a Hg0.3125Zn0.625Cd0.0625S0.625Se0.375/Hg0.3125Zn0.6875S0.9375Se0.0625 heterostructure on a (001) ZnSe substrate was studied in ML-HSE06+SOC (remark: this method failed a lab check), where its valence band lineup (Hg0.3125Zn0.625Cd0.0625S0.625Se0.375 measured from Hg0.3125Zn0.6875S0.9375Se0.0625) equals 0.2 eV.
Within ML-HSE06+SOC, an AlSb/InP heterostructure on a (001) GaSb substrate (remark: this method failed a lab check) is found to have a valence band lineup (AlSb measured from InP) of 0.4 eV.
In0.5Al0.5As/In0.375Ga0.625As0.5625Sb0.4375 on InP(110) was studied in ML-HSE06+SOC (remark: this method failed a lab check), where its valence band lineup (In0.5Al0.5As measured from In0.375Ga0.625As0.5625Sb0.4375) equals -0.8 eV.
Hg0.125Zn0.875S0.5Te0.5/Zn0.9375Mg0.0625Se on GaAs(001) was studied in ML-HSE06+SOC (remark: this method failed a lab check), where its valence band lineup (Hg0.125Zn0.875S0.5Te0.5 measured from Zn0.9375Mg0.0625Se) equals 0.7 eV.
a Zn0.375Hg0.625Te/In0.25Al0.75As0.3125Sb0.6875 heterostructure on a (001) InP substrate was studied in ML-HSE06+SOC (remark: this method failed a lab check), where its valence band lineup (Hg0.625Zn0.375Te measured from In0.25Al0.75As0.3125Sb0.6875) equals 0.2 eV.
an InAs/Ga0.375In0.625P heterostructure on a (001) GaAs substrate was studied in ML-HSE06+SOC (remark: this method failed a lab check), where its valence band lineup (InAs measured from In0.625Ga0.375P) equals 0.8 eV.
Within ML-HSE06+SOC, a GaAs/In0.375Al0.625As0.4375Sb0.5625 heterostructure on a (110) InP substrate (remark: this method failed a lab check) is found to have a valence band lineup (GaAs measured from In0.375Al0.625As0.4375Sb0.5625) of -0.2 eV.
Within ML-HSE06+SOC, GaAs0.875P0.125/Al0.375Ga0.625As on GaAs(001) (remark: this method failed a lab check) is found to have a valence band lineup (GaAs0.875P0.125 measured from Al0.375Ga0.625As) of 0.2 eV.
Within ML-HSE06+SOC, a Ge0.53125Si0.46875/Sn0.09375Ge0.90625 heterostructure on a (110) GaAs substrate (remark: this method failed a lab check) is found to have a valence band lineup (Si0.46875Ge0.53125 measured from Ge0.90625Sn0.09375) of -0.5 eV.
a Zn0.4375Cd0.5Mg0.0625S0.125Te0.875/In0.1875Al0.8125As0.25Sb0.75 heterostructure on a (001) InAs substrate was studied in ML-HSE06+SOC (remark: this method failed a lab check), where its valence band lineup (Zn0.4375Cd0.5Mg0.0625S0.125Te0.875 measured from In0.1875Al0.8125As0.25Sb0.75) equals -0.4 eV.
Within ML-HSE06+SOC, In0.3125Al0.6875As/AlAs0.3125Sb0.6875 on In0.8125Al0.1875As(001) (remark: this method failed a lab check) is found to have a valence band lineup (In0.3125Al0.6875As measured from AlAs0.3125Sb0.6875) of -0.3 eV.
In0.4375Al0.5625As/In0.875Ga0.125As0.4375P0.5625 on InP(001) was studied in ML-HSE06+SOC (remark: this method failed a lab check), where its valence band lineup (In0.4375Al0.5625As measured from In0.875Ga0.125As0.4375P0.5625) equals -0.1 eV.
Within ML-HSE06+SOC, In0.375Al0.625Sb/Al0.9375Ga0.0625As on In0.25Al0.75Sb(001) (remark: this method failed a lab check) is found to have a valence band lineup (In0.375Al0.625Sb measured from Al0.9375Ga0.0625As) of 0.4 eV.
an Al0.625Ga0.375As0.625P0.375/AlAs heterostructure on a (110) Ge substrate was studied in ML-HSE06+SOC (remark: this method failed a lab check), where its valence band lineup (Al0.625Ga0.375As0.625P0.375 measured from AlAs) equals 0.1 eV.
Within ML-HSE06+SOC, an In0.25Al0.6875Ga0.0625As0.4375P0.5625/Si0.4375Ge0.53125Sn0.03125 heterostructure on a (110) GaAs substrate (remark: this method failed a lab check) is found to have a valence band lineup (In0.25Al0.6875Ga0.0625As0.4375P0.5625 measured from Si0.4375Ge0.53125Sn0.03125) of -0.9 eV.
a GaP/Ga0.1875Al0.8125P heterostructure on a (001) GaAs substrate was studied in ML-HSE06+SOC (remark: this method failed a lab check), where its valence band lineup (GaP measured from Al0.8125Ga0.1875P) equals 0.5 eV.
Within ML-HSE06+SOC, Zn0.6875Mg0.3125S/Zn0.8125Cd0.1875S0.75Se0.25 on CdSe0.375Te0.625(001) (remark: this method failed a lab check) is found to have a valence band lineup (Zn0.6875Mg0.3125S measured from Zn0.8125Cd0.1875S0.75Se0.25) of -0.4 eV.
an Al0.5625In0.4375As/Hg0.125Zn0.375Mg0.5Se heterostructure on a (001) GaAs substrate was studied in ML-HSE06+SOC (remark: this method failed a lab check), where its valence band lineup (In0.4375Al0.5625As measured from Hg0.125Zn0.375Mg0.5Se) equals 1.0 eV.
an AlSb0.875As0.125/Al0.3125Ga0.6875As0.25Sb0.75 heterostructure on a (110) In0.75Al0.25As substrate was studied in ML-HSE06+SOC (remark: this method failed a lab check), where its valence band lineup (AlAs0.125Sb0.875 measured from Al0.3125Ga0.6875As0.25Sb0.75) equals -0.2 eV.
Within ML-HSE06+SOC, an Al0.8125Ga0.1875As0.9375P0.0625/In0.25Ga0.75As0.0625P0.9375 heterostructure on a (001) In0.5625Al0.4375P substrate (remark: this method failed a lab check) is found to have a valence band lineup (Al0.8125Ga0.1875As0.9375P0.0625 measured from In0.25Ga0.75As0.0625P0.9375) of -0.1 eV.
Within ML-HSE06+SOC, an InP/Al0.9375In0.0625As heterostructure on a (110) GaAs substrate (remark: this method failed a lab check) is found to have a valence band lineup (InP measured from In0.0625Al0.9375As) of 0.2 eV.
Within ML-HSE06+SOC, an AlAs0.5P0.375Sb0.125/Hg0.3125Zn0.6875S0.6875Se0.3125 heterostructure on a (001) Al0.9375Ga0.0625As substrate (remark: this method failed a lab check) is found to have a valence band lineup (AlAs0.5P0.375Sb0.125 measured from Hg0.3125Zn0.6875S0.6875Se0.3125) of 0.6 eV.
an In0.25Ga0.75As0.3125Sb0.6875/InSb0.25As0.75 heterostructure on a (001) In0.625Al0.375Sb substrate was studied in ML-HSE06+SOC (remark: this method failed a lab check), where its valence band lineup (In0.25Ga0.75As0.3125Sb0.6875 measured from InAs0.75Sb0.25) equals 0.3 eV.
Within ML-HSE06+SOC, a Ga0.1875In0.8125As/Al0.1875In0.8125P heterostructure on a (001) GaSb substrate (remark: this method failed a lab check) is found to have a valence band lineup (In0.8125Ga0.1875As measured from In0.8125Al0.1875P) of 0.3 eV.
InAs0.125P0.875/Hg0.25Zn0.25Cd0.0625Mg0.4375Se on InP(001) was studied in ML-HSE06+SOC (remark: this method failed a lab check), where its valence band lineup (InAs0.125P0.875 measured from Hg0.25Zn0.25Cd0.0625Mg0.4375Se) equals 0.6 eV.
Within ML-HSE06+SOC, GaAs0.125P0.875/In0.1875Al0.0625Ga0.75As0.625P0.375 on GaAs(001) (remark: this method failed a lab check) is found to have a valence band lineup (GaAs0.125P0.875 measured from In0.1875Al0.0625Ga0.75As0.625P0.375) of -0.1 eV.
an In0.3125Ga0.6875As0.3125Sb0.6875/In0.5Ga0.5As0.625Sb0.375 heterostructure on a (001) GaSb substrate was studied in ML-HSE06+SOC (remark: this method failed a lab check), where its valence band lineup (In0.3125Ga0.6875As0.3125Sb0.6875 measured from In0.5Ga0.5As0.625Sb0.375) equals 0.1 eV.
Within ML-HSE06+SOC, an In0.625Ga0.375As0.9375P0.0625/In0.6875Al0.125Ga0.1875As heterostructure on a (001) In0.375Al0.625As substrate (remark: this method failed a lab check) is found to have a valence band lineup (In0.625Ga0.375As0.9375P0.0625 measured from In0.6875Al0.125Ga0.1875As) of 0.0 eV.
Within ML-HSE06+SOC, an Al0.125In0.875P/In0.625Al0.375As0.9375P0.0625 heterostructure on a (001) InP substrate (remark: this method failed a lab check) is found to have a valence band lineup (In0.875Al0.125P measured from In0.625Al0.375As0.9375P0.0625) of -0.3 eV.
Within ML-HSE06+SOC, an InP/Ga0.625Al0.375As heterostructure on a (001) In0.25Ga0.75As substrate (remark: this method failed a lab check) is found to have a valence band lineup (InP measured from Al0.375Ga0.625As) of -0.2 eV.
Within ML-HSE06+SOC, a Ge0.78125Si0.21875/Ge0.28125Si0.71875 heterostructure on a (001) Si0.5Ge0.5 substrate (remark: this method failed a lab check) is found to have a valence band lineup (Si0.21875Ge0.78125 measured from Si0.71875Ge0.28125) of 0.4 eV.
Within ML-HSE06+SOC, a Mg0.875Zn0.125Se/Al0.75Ga0.25As0.75Sb0.25 heterostructure on a (001) InP substrate (remark: this method failed a lab check) is found to have a valence band lineup (Zn0.125Mg0.875Se measured from Al0.75Ga0.25As0.75Sb0.25) of -1.8 eV.